Machine-learning estimates, not calculations

{"formula": "zircon-type ZrSiO₄", "sg": "I4₁/amd", "case": "Hfᵢ diffusion, q = +2", "xc": "surrogate DFT-r2SCAN", "migration barrier [eV]": 0.47}
{"formula": "La2O3", "sg": "P-3m1", "case": "vanadium migration by the interstitial mechanism, hexagonal, charge +3", "xc": "ML-estimated DFT-r2SCAN", "migration barrier [eV]": 1.55}
{"formula": "cuprite cuprous oxide", "case": "Ta_{Cu}–Mnᵢ complex", "xc": "ML-DFT-HSE06", "remark": "shallow levels aren't counted", "transition level ε(2+/1+) measured from the VBM [eV]": 0.63}
{"formula": "polar orthorhombic hafnium oxide", "sg": "Pca2₁", "case": "Vac_{Hf}–Niᵢ complex", "xc": "surrogate DFT-HSE06", "pair binding energy (neutral pair from neutral constituents, positive if bound) [eV]": 6.15}
{"formula": "ceria (CeO2)", "case": "Ga on O's site next to Mn on Ce's site", "xc": "ML-predicted DFT-HSE06", "pair binding energy (Ga_{O}••••• + Mn_{Ce}′ → (Ga_{O}-Mn_{Ce})••••, positive if bound) [eV]": 2.29}
{"formula": "4H-silicon carbide", "case": "Cl_{C}–Liᵢ complex", "xc": "ML-predicted DFT-HSE06", "remark": "shallow levels aren't counted", "transition level ε(4+/2+) measured from the VBM [eV]": 1.04}
{"formula": "monoclinic gallium oxide", "case": "Cl_{O}–Mo_{Ga} complex", "xc": "ML-predicted DFT-HSE06", "remark": "shallow levels aren't counted", "transition level ε(2+/1+) measured down from the CBM [eV]": 1.61}
{"formula": "IGZO (InGaZnO₄)", "sg": "P2/m", "case": "Na_{Zn}–Vac_{Ga} complex, ordered mixed crystal", "xc": "ML-DFT-HSE06", "pair binding energy (Na_{Zn}• + Vac_{Ga}× → (Na_{Zn}-Vac_{Ga})•, positive if bound) [eV]": 1.76}
{"formula": "beta-Si3N4", "sg": "P63/m", "case": "interstitial H next to interstitial Si", "xc": "ML-DFT-HSE06", "remark": "shallow levels aren't counted", "transition level ε(1-/3-) measured down from the CBM [eV]": 0.37}
{"formula": "zinc-blende InP", "sg": "F-43m", "case": "B on In's site next to Sn on In's site", "xc": "ML-estimated DFT-HSE06", "pair binding energy (neutral pair from neutral constituents, positive if bound) [eV]": -0.03}
{"formula": "bixbyite yttrium oxide", "sg": "Ia3̄", "case": "Bᵢ diffusion, q = -1", "xc": "ML-DFT-HSE06", "migration barrier [eV]": 2.06}
{"formula": "monoclinic zirconia", "sg": "P2₁/c", "case": "vacancy-assisted diffusion of substitutional Ca on Zr sites, q = -6", "xc": "surrogate DFT-r2SCAN", "migration barrier [eV]": 2.45}
{"formula": "2H-tungsten diselenide", "sg": "P6₃/mmc", "case": "Nb_{W}–Re_{W} complex", "xc": "estimated DFT-HSE06", "pair binding energy (Fermi level in the middle of the gap, positive if bound) [eV]": 0.36}
{"formula": "HZO (HfZrO₄)", "sg": "Pc", "case": "Vac_{Hf}–Nᵢ complex, ordered mixed crystal", "xc": "surrogate DFT-HSE06", "pair binding energy (Fermi level at the conduction band minimum, positive if bound) [eV]": -0.08}
{"formula": "InGaAs2", "sg": "P-4m2", "case": "Pt migration by the interstitial mechanism, ordered zinc-blende, charge 0", "xc": "surrogate DFT-r2SCAN", "migration barrier [eV]": 0.49}
{"formula": "wurtzite ZnO", "sg": "P63mc", "case": "interstitial Cr next to interstitial Zn", "xc": "ML-predicted DFT-HSE06", "pair binding energy (Crᵢ• + Znᵢ•• → (Crᵢ-Znᵢ)•••, positive if bound) [eV]": -0.59}